Surrogate-model predictions

film of cubic HoTe(100) on loellingite FeAs<sub>2</sub>(010) / estimated r²SCAN+rVV10 (remark: this method failed a lab check: work of separation) / W<sub>sep</sub> 1.14 J/m2
film of orthorhombic PtGe(001) on Heusler Co<sub>2</sub>FeGa(100) / estimated r²SCAN+rVV10 / W<sub>sep</sub> 3.01 J/m2
Pm-3m YbIn(100) on P4/nmm NdOCl(001) / estimated r²SCAN+rVV10 (remark: this method failed a lab check: work of separation) / W<sub>sep</sub> 0.66 J/m2
P4/mbm Nb3B2(111) on P63/mmc Tc(0001) / estimated r²SCAN+rVV10 / W<sub>sep</sub> 5 J/m2
film of orthorhombic Bi<sub>2</sub>TeO<sub>6</sub>(010) on tetragonal CaHCl(001) / estimated r²SCAN+rVV10 / W<sub>sep</sub> 0.63 J/m2
P63/mcm Ti5Si3(10-10) on I41/a SrWO4(001) / estimated r²SCAN+rVV10 (remark: this method failed a lab check: work of separation) / W<sub>sep</sub> 2.13 J/m2
film of hexagonal Nb<sub>2</sub>GaC(0001) on hexagonal CdSe(0001)B / estimated r²SCAN+rVV10 (remark: this method failed a lab check: work of separation) / W<sub>sep</sub> 3.18 J/m2
Immm V3B4(001) on Pna21 ZnCl2(100) / estimated r²SCAN+rVV10 (remark: this method failed a lab check: work of separation) / W<sub>sep</sub> 1.66 J/m2
film of tetragonal PdHg(101) on hexagonal Tm(0001) / estimated r²SCAN+rVV10 / W<sub>sep</sub> 3.17 J/m2
film of tetragonal YB<sub>4</sub>(100) on fcc Rh(111) / estimated r²SCAN+rVV10 / W<sub>sep</sub> 3.56 J/m2
film of tetragonal Ta<sub>2</sub>B(001) on cubic SrPd<sub>2</sub>(110) / estimated r²SCAN+rVV10 / W<sub>sep</sub> 3.53 J/m2
film of tetragonal LuVO<sub>4</sub>(100) on orthorhombic CaSO<sub>4</sub>(001) / estimated r²SCAN+rVV10 / W<sub>sep</sub> 0.51 J/m2
film of hexagonal NbAu<sub>2</sub>(10-11) on orthorhombic CaCl<sub>2</sub>(100) / estimated r²SCAN+rVV10 (remark: this method failed a lab check: work of separation) / W<sub>sep</sub> 0.78 J/m2
film of cubic CoSi<sub>2</sub>(110) on orthorhombic Fe<sub>3</sub>C(010) / estimated r²SCAN+rVV10 / W<sub>sep</sub> 4.21 J/m2
Li(110) on B-ended ScB2(11−21) (aluminium diboride structure) / estimated r²SCAN+rVV10 (remark: this method has passed no lab check, and failed one on pairs that react) / W<sub>sep</sub> 2.68 J/m2
film of α-Ti<sub>3</sub>SiC<sub>2</sub>(0001) on rhombohedral Cs<sub>2</sub>O(0001) / estimated r²SCAN+rVV10 (remark: this method failed a lab check: work of separation) / W<sub>sep</sub> 0.69 J/m2
F-43m BeS(110) on P63/mmc BaNiO3(10-10) / estimated r²SCAN+rVV10 / W<sub>sep</sub> 0.51 J/m2
film of rhombohedral LiPb(11-20) on cubic Ag<sub>2</sub>O(100) / estimated r²SCAN+rVV10 (remark: this method failed a lab check: work of separation) / W<sub>sep</sub> 2.01 J/m2
film of monoclinic NbSe<sub>3</sub>(10-1) on cubic Nb<sub>3</sub>Pt(110) / estimated r²SCAN+rVV10 / W<sub>sep</sub> 2.55 J/m2
film of cubic DyH<sub>2</sub>(110) on tetragonal MgH<sub>2</sub>(110) / estimated r²SCAN+rVV10 (remark: this method failed a lab check: work of separation) / W<sub>sep</sub> 0.97 J/m2
film of hexagonal Nb<sub>3</sub>S<sub>4</sub>(10-10) on cubic Ar(111) / estimated r²SCAN+rVV10 (remark: this method failed a lab check: work of separation) / W<sub>sep</sub> 0.19 J/m2
film of trigonal Co<sub>2</sub>AlSi<sub>2</sub>(0001) on orthorhombic Nb<sub>3</sub>B<sub>4</sub>(001) / estimated r²SCAN+rVV10 / W<sub>sep</sub> 4.39 J/m2
film of hexagonal FeSn(20-21) on orthorhombic Ca<sub>2</sub>Ge(001) / estimated r²SCAN+rVV10 (remark: this method failed a lab check: work of separation) / W<sub>sep</sub> 1.4 J/m2
P212121 BeO2H2(001) on R-3m BaTiF6(11-20) / estimated r²SCAN+rVV10 / W<sub>sep</sub> 0.54 J/m2
film of tetragonal FePt(001) on fcc Pd(110) / estimated r²SCAN+rVV10 / W<sub>sep</sub> 4.8 J/m2
Fm-3m NaCl(110) on P42/nmc HfO2(001) / estimated r²SCAN+rVV10 / W<sub>sep</sub> 0.44 J/m2
film of hexagonal Co(0001) on cubic Rb<sub>2</sub>TeCl<sub>6</sub>(111) / estimated r²SCAN+rVV10 (remark: this method failed a lab check: work of separation) / W<sub>sep</sub> 0.72 J/m2
film of C15 YPt<sub>2</sub>(111) on rutile RuO<sub>2</sub>(101) / estimated r²SCAN+rVV10 / W<sub>sep</sub> 3.92 J/m2
film of tetragonal PdHg(101) on monoclinic PbTi<sub>3</sub>O<sub>7</sub>(001) / estimated r²SCAN+rVV10 (remark: this method failed a lab check: work of separation) / W<sub>sep</sub> 0.68 J/m2
film of tetragonal CuInS<sub>2</sub>(110) on cubic PbTe(110) / estimated r²SCAN+rVV10 / W<sub>sep</sub> 0.53 J/m2
film of tetragonal Nb<sub>5</sub>Se<sub>4</sub>(100) on orthorhombic SrZrO<sub>3</sub>(001) / estimated r²SCAN+rVV10 (remark: this method failed a lab check: work of separation) / W<sub>sep</sub> 0.67 J/m2
CuAu(101) on corundum-structured Al<sub>2</sub>O<sub>3</sub>(01−12) / estimated r²SCAN+rVV10 (remark: this method failed a lab check: a work of adhesion's change between two substrates) / W<sub>sep</sub> 0.93 J/m2